Estimates, from a fitted model

Columns: ML-estimated Debye characteristic temperature [K]; ML-estimated formation enthalpy [eV/atom]; ML-estimated highest phonon frequency [cm⁻¹]; ML-estimated polycrystalline bulk modulus [GPa]
Rh₂MnSi = 353, -0.70, 300, 210
Ni₄Sb₁₀.₀₉Ge₁.₉₁ = 248, -0.21, 243, 90
BaSi₁₂Ni₄ (Im3̄) = 524, -0.33, 431, 120
LaSi12Os4 = 495, -0.43, 478, 190
FeGe₀.₃Ta₁.₇ = 335, -0.23, 319, 220
Ti₅Ge₂Al = 467, -0.63, 420, 130
TbO₁₂ = 242, -0.45, 1479, 18
Pr3Pd4Ge4 = 260, -0.94, 216, 110
Ca4NaCdN8 = 414, -0.48, 1331, 70
Cd₂Ge (Fm3̄m) = 230, 0.01, 138, 59
ScBRh = 434, -0.85, 634, 180
Mn₁₀Si₃Bi₂Te₇ = 192, -0.36, 379, 37
Ti₀.₃Fe₂.₇ = 433, -0.08, 336, 150
Rh₄In₁₂La = 242, -0.45, 216, 90
Co₄P₃Ru = 451, -0.54, 450, 210
NiGaLaN (P4/nmm) = 340, -0.93, 531, 120
Fe₂SrTe₂H₂O₂ = 228, -1.17, 1631, 38
Ge3Bi3O2 = 177, -0.55, 451, 41
Al₂Sr₂Sb₂OF₂ = 266, -2.32, 553, 59
Rh₁.₅Ni₀.₅Zn₁₁ = 340, -0.26, 271, 110
CoSi3P4 = 586, -0.38, 501, 110
Ge₂Ru = 444, -0.27, 311, 170
Ru₂BaP₂ = 322, -0.98, 412, 90
As₆W₆Ge = 347, -0.12, 306, 180